Rough figures, taken from calculations and perturbed at random.

At the approximate HSE06 level, the binding energy Eb for neutral defects (isolated defects minus complex) for Al_Si-O_C in 4H-carborundum is 2.99 eV.
For Al_Ga-Sn_Ga in β-gallia (No. 12), approximate HSE06 gives the binding energy Eb for neutral defects (isolated defects minus complex) as about -0.42 eV.
We report the approximate HSE06 binding energy Eb for neutral defects (isolated defects minus complex) for Hf_Ga-Li_Ga in beta-gallia (No. 12) as about 3.73 eV.
With approximate HSE06, the binding energy Eb for neutral defects (isolated defects minus complex) for Sn_Si-Vac_Si in elemental silicon is about 1.09 eV.
According to approximate HSE06, the binding energy Eb for neutral defects (isolated defects minus complex) for Be_Si-H_i in 4H-carborundum equals about 4.10 eV.
Note that the approximate HSE06 binding energy Eb for neutral defects (isolated defects minus complex) for Y on Zr's site next to Y on Zr's site in monoclinic ZrO2 (P21/c) is about 0.68 eV.
Turning to N_O-Vac_O in alpha-quartz germanium oxide (remark: N_O–v_O(0) has rearranged away from the named sites), the approximate HSE06 binding energy Eb for neutral defects (isolated defects minus complex) amounts to about 1.46 eV.
For reference, the approximate HSE06 binding energy Eb for neutral defects (isolated defects minus complex) for S_As-Te_As in gallium(III) arsenide (remark: the host may rearrange around S_As–Te_As(0)) is -0.4 eV.
[approximate HSE06] The binding energy Eb for neutral defects (isolated defects minus complex) for P_Si-Vac_Zr in zircon-type ZrSiO4 (remark: P_Si–v_Zr can rearrange into a lower defect; the host may rearrange around v_Zr(0)) is 4.82 eV.
With the approximate HSE06 functional, the binding energy Eb for neutral defects (isolated defects minus complex) for Li_Ga-O_N in gallium(III) nitride works out to about 4.07 eV.
For Sn_Hf-Vac_O in monoclinic hafnium dioxide (No. 14), the approximate HSE06 binding energy Eb for neutral defects (isolated defects minus complex) is about 1.98 eV.
Applied to Sc on Hf's site next to interstitial H in HfO2 (Pca21), approximate HSE06 gives the binding energy Eb for neutral defects (isolated defects minus complex) as 4.92 eV.
The predicted binding energy Eb for neutral defects (isolated defects minus complex) for Ca_Hf-Li_i in baddeleyite-type hafnium dioxide (remark: the host may rearrange around Ca_Hf(0)), using approximate HSE06, is 4.42 eV.
Approximate HSE06 puts the binding energy Eb for neutral defects (isolated defects minus complex) for Sc on Hf's site next to a vacancy of O in monoclinic HfO2 (P21/c) at 4.1 eV.
